Predictions of a model fitted to DFT for real and hypothetical materials

Calculations on a-Au72P20W8 with ML-r²SCAN (remark: a learned potential made the glass; the modulus is about 15% above a fully relaxed glass's) yield a Young's modulus of 67 GPa. With ML-r²SCAN+rVV10, we obtain for melt-quenched amorphous P44As27Nb29 (remark: a learned potential made the glass) a Young's modulus of 93 GPa. Calculations on melt-quenched amorphous Si34Ge19Te41Se6 with ML-r²SCAN+rVV10 (remark: a learned potential made the glass) yield a Young's modulus of 30.7 GPa. Calculations on melt-quenched amorphous 53Ga2O3–47In2O3 (mol%) with ML-r²SCAN+rVV10 (remark: a learned potential made the glass) yield a Young's modulus of 113 GPa. Calculations on melt-quenched amorphous Ge34Sb19Se43S4 with ML-r²SCAN+rVV10 (remark: a learned potential made the glass) yield a Young's modulus of 27.5 GPa. Calculations on melt-quenched amorphous 61.3Bi2O3–27.4SiO2–11.3TiO2 (mol%) with ML-r²SCAN+rVV10 (remark: a learned potential made the glass) yield a Young's modulus of 50.6 GPa. With ML-r²SCAN+rVV10, we obtain for melt-quenched amorphous 55ZrO2–45PbO (mol%) (remark: a learned potential made the glass) a Young's modulus of 60 GPa. Calculations on melt-quenched amorphous W36B50Ta11Mo3 with ML-r²SCAN (remark: a learned potential made the glass; the modulus is about 15% above a fully relaxed glass's) yield a Young's modulus of 299 GPa. Calculations on a-Hf61Ca29W10 with ML-r²SCAN (remark: a learned potential made the glass; the modulus is about 15% above a fully relaxed glass's) yield a Young's modulus of 47.3 GPa. With ML-r²SCAN+rVV10, we obtain for melt-quenched amorphous 23.5K2O–38.3SnO2–38.3ZrO2 (mol%) (remark: a learned potential made the glass) a Young's modulus of 70 GPa. Calculations on melt-quenched amorphous 68.4ZnO–19.3ZrO2–7Al2O3–5.3TiO2 (mol%) with ML-r²SCAN+rVV10 (remark: a learned potential made the glass) yield a Young's modulus of 105 GPa. Calculations on melt-quenched amorphous B0.53Si0.47O0.886N0.566 with ML-r²SCAN+rVV10 (remark: a learned potential made the glass) yield a Young's modulus of 85 GPa. Calculations on a-Y52Co21Ta17B10 with ML-r²SCAN (remark: a learned potential made the glass; the modulus is about 15% above a fully relaxed glass's) yield a Young's modulus of 54 GPa. Calculations on amorphous Si64B23La13 oxynitride with 71% N with ML-r²SCAN+rVV10 (remark: a learned potential made the glass) yield a Young's modulus of 147 GPa. Calculations on melt-quenched amorphous 69.5La2O3–25.4TiO2–5.1SiO2 (mol%) with ML-r²SCAN+rVV10 (remark: a learned potential made the glass) yield a Young's modulus of 83 GPa. Calculations on melt-quenched amorphous C49H51 (1.646 g/cc) with ML-r²SCAN+rVV10 (remark: a learned potential made the glass) yield a Young's modulus of 76 GPa. With ML-r²SCAN+rVV10, we obtain for amorphous B48N40Si12 at 2.632 g/cm³ (remark: a learned potential made the glass) a Young's modulus of 257 GPa. Calculations on melt-quenched amorphous Ge12In4Se70Te14 with ML-r²SCAN+rVV10 (remark: a learned potential made the glass) yield a Young's modulus of 15.6 GPa. With ML-r²SCAN+rVV10, we obtain for melt-quenched amorphous 70.1HfO2–29.9B2O3 (mol%) (remark: a learned potential made the glass) a Young's modulus of 105 GPa. With ML-r²SCAN+rVV10, we obtain for melt-quenched amorphous Bi40S54Se6 (remark: a learned potential made the glass) a Young's modulus of 24.0 GPa. Calculations on melt-quenched amorphous 54.4TiO2–26.6B2O3–19MgO (mol%) with ML-r²SCAN+rVV10 (remark: a learned potential made the glass) yield a Young's modulus of 88 GPa. Calculations on a-Ni53P26Ti13B8 with ML-r²SCAN (remark: a learned potential made the glass; the modulus is about 15% above a fully relaxed glass's) yield a Young's modulus of 141 GPa. Calculations on melt-quenched amorphous 58.7Y2O3–28.6SiO2–12.7ZrO2 (mol%) with ML-r²SCAN+rVV10 (remark: a learned potential made the glass) yield a Young's modulus of 110 GPa. Calculations on a-Ni57Y38Ta5 with ML-r²SCAN (remark: a learned potential made the glass; the modulus is about 15% above a fully relaxed glass's) yield a Young's modulus of 63 GPa.